Formula  Space group  Method  Spacing of the two lowest CBs [eV]
AgC3O2N4H3  P-1  ML-r2SCAN+rVV10  0.16
monoclinic ZnCeBa3S6  #8  ML-r2SCAN+rVV10  0.04
tetragonal ZnLi3Cl5  #140  ML-r2SCAN+rVV10  0.72
orthorhombic BaTiS3 (barium titanium trisulfide)  #62  ML-r2SCAN+rVV10  0.04
triclinic ordered Zn0.75Cd0.25IBr  #2  ML-r2SCAN+rVV10  0.63
tetragonal NiSr3ON2  #123  ML-r2SCAN  0.12
GaCoBiP3O12  P1  ML-r2SCAN  0.17
triclinic ordered Cd0.25Zn0.75CO3  #1  ML-r2SCAN  1.34